Estimated by a model fitted to DFT

| compound | functional | work per unit area to separate the interface into two free surfaces [J/m^2] |
|---|---|---|
| MgAg(110) (Pm-3m) on top of SrMg(111) (Pm-3m) | ML-r2SCAN+rVV10 | 1.5 |